Values estimated by a neural network for known or invented materials (not first-principles results)

According to ML-r2SCAN+rVV10 with HSE06 band edges, monolayer PdSe2 on TaS2 (remark: this method failed a lab check) has a Schottky barrier height for electrons of 1.82 eV.
According to an ML model of the study of a defect (r2SCAN, against HSE06's band edges), Si incorporated on the Ga sublattice (Si_Ga) in Ca5Ga6O14 (Cmc21, orthorhombic) (remark: further charges may be stable) has a mid-gap defect formation energy in the most favourable chemical-potential limit of -0.76 eV.
At the ML-r²SCAN level, the Ni3Pt7Au2 (110) surface (C2221, orthorhombic) shows a surface energy σ of 1.62 J m-2.
According to ML-r²SCAN, BaPdAs (P213, cubic) has a formation enthalpy of -1.05 eV/atom.
At the ML-r2SCAN+rVV10 with HSE06 band edges level, the RbHoO2(10-14)/SiO2(100) [I-42d] heterointerface (remark: 4f levels left out) shows a valence band offset of RbHoO2 with respect to SiO2 of 3.22 eV.
According to ML-BEEF-vdW, on RPBE's structures, the (104) surface of Ca3YPd4 (P4/mmm) has an E_ads(H) from BEEF-vdW of -0.46 eV.
According to ML-HSE, Rb3BaBi(P2O7)2 (P-1, triclinic) has a predicted bandgap of 6.06 eV.
At the ML-r²SCAN level, SmIr2B2 (Fddd) shows a formation enthalpy of -0.83 eV/atom.
According to ML-HSE, Ca16Zr15VO48 (P-1, triclinic) has a predicted bandgap of 3.15 eV.
At the ML-r2SCAN+rVV10 level, CuInS2(101) covered by Ni(111) (remark: this method failed a lab check) shows an ideal work of separation of 1.87 J m-2.
According to ML-r²SCAN, a Hf3Ni/amorphous ZrO2 stack (remark: a learned potential made the glass) has an unrelaxed work of adhesion of 4.28 J m-2.
At the ML-r²SCAN level, glassy Ge0.42S0.31Te0.27 (remark: a learned potential made the glass) shows a static relative permittivity εr of 17.9.
At the ML-HSE06 with spin–orbit coupling level, the InAlAs (56.25% In)/AlAsSb (75% Sb) heterojunction, coherently strained to (110)-oriented InP (remark: this method failed a lab check) shows a valence band offset of In0.5625Al0.4375As with respect to AlAs0.25Sb0.75 of -0.52 eV.
According to ML-GGA-PBEsol, the (331) surface of VCrFeGa (F-43m) has a surface energy σ of 2.85 J m-2.
At the ML-r2SCAN with HSE06 band edges level, P incorporated on the Si sublattice (P_Si) in FeSi2 (Cmce, orthorhombic) (remark: further charges may be stable) shows a donor level (0/+1) above Ev of 1.41 eV.
At the ML-r2SCAN+rVV10 with HSE06 band edges level, R-3m LaCuO2(01-12) on P63/mmc MoSe2(0001) shows a valence band offset of LaCuO2 with respect to MoSe2 of -0.27 eV.